Properties predicted by machine learning for known or invented materials (not simulated directly).

Calculations on Hf3Ti2TaN6 (space group C2/m) with ML-r2SCAN yield a plasma frequency of 6.72 eV.
Calculations on two-layer TaCoTe4 with ML-r2SCAN+rVV10 (remark: this method failed a lab check) yield a work of separation of 0.357 J/m².
Calculations on rhodium(111) [Fm-3m] on a potassium hexachloroplatinate (110) [Fm-3m] substrate with ML-r2SCAN+rVV10 with HSE06 band edges (remark: this method failed a lab check) yield an electron barrier of 0.36 eV.
With ML-r2SCAN, from the Fermi surface, we obtain for La2Ni2Ru (space group P-3m1, #164) a mean plasma frequency of 3.01 eV.
With ML-r2SCAN on a learned potential's paths, we obtain for diffusion of interstitial Ca in Ca3Al2 (space group C2/c, #15) (path: the easiest) a migration barrier of 0.14 eV.
With ML-r2SCAN+rVV10, quasi-harmonic to first order, we obtain for Ca3MgNi15Sb7 (space group F-43m, #216) a mean linear thermal expansion at 300 K by r2SCAN of 14.2 10⁻⁶/K.
With ML-r2SCAN+rVV10, we obtain for a-Si0.93P0.07Ox (remark: a learned potential made the glass) a density of 2.23 g/cm³.
With ML-r2SCAN+rVV10, we obtain for a-Al0.71Ca0.18P0.11O1.52 (remark: a learned potential made the glass) a density of 2.95 g/cm³.